Surrogate-model predictions

According to estimated HSE06, O_As + V_As complex in the -2 charge state in zinc-blende GaAs has a migration barrier of 2.69 eV. At the ML-estimated HSE06 level, Zr atom at an interstitial site with charge +2 in SnO [P4/nmm] (tetragonal) shows an energy barrier for diffusion (excluding formation) of 1.15 eV. According to ML-predicted HSE06, Mo_Si bound to a nearest-neighbour Si vacancy, q = +3 in SiC [F-43m] (3C) has an energy barrier for diffusion (excluding formation) of 5.99 eV. According to ML-r2SCAN, the +4 state of W on interstitial sites in GaN [P63mc] (wurtzite) has a hopping barrier for long-range diffusion of 1.48 eV.